# Properties predicted by machine learning (not first-principles results)

[ML-r²SCAN+U] FeMnO(VO4) [C2/c], evaluated at temperature T = 300 K: lattice thermal conductivity at a grain size of 100 nm = 3.2 W/(m·K)
[ML-DFT-r2SCAN] Ca2Al2GeO7 [P2_1], evaluated at temperature T = 300 K: lattice thermal conductivity at a grain size of 100 nm = 1.5 W/(m·K)
[ML-r²SCAN+U] Ba2MnZrO6 [P2_1/c], evaluated at temperature T = 300 K: lattice thermal conductivity at a grain size of 100 nm = 3.8 W/(m·K)
[ML-r²SCAN+U] HV3O8 [C2/m], at 300 K: lattice thermal conductivity at a grain size of 100 nm = 3.5 W/(m·K)
[ML-r²SCAN+U] CsIn3O8 [C2/m], evaluated at temperature T = 300 K: lattice thermal conductivity at a grain size of 100 nm = 1.8 W/(m·K)
[ML-r²SCAN+rVV10] Ba3ZnS5 [Pnma], at 300 K: lattice thermal conductivity at a grain size of 100 nm = 0.9 W/(m·K)
[ML-DFT-r2SCAN] BiRuS [P2_1/c], evaluated at temperature T = 300 K: lattice thermal conductivity at a grain size of 100 nm = 6 W/(m·K)
[ML-r²SCAN+rVV10] Ra2BiInS5 [Cmc2_1], evaluated at temperature T = 300 K: lattice thermal conductivity at a grain size of 100 nm = 1.0 W/(m·K)
[ML-r²SCAN+U] PbV2O(PO4)2 [Pnma], evaluated at temperature T = 300 K: lattice thermal conductivity at a grain size of 100 nm = 1.4 W/(m·K)
[ML-r²SCAN+U] NiRuAsO6 [P-31c], at 300 K: lattice thermal conductivity at a grain size of 100 nm = 8 W/(m·K)
[ML-r²SCAN+U] NbNi2InO6 [R3], at 300 K: lattice thermal conductivity at a grain size of 100 nm = 5 W/(m·K)
[ML-r²SCAN+rVV10] BiIn2Se4 [P4/nnc], evaluated at temperature T = 300 K: lattice thermal conductivity at a grain size of 100 nm = 1.2 W/(m·K)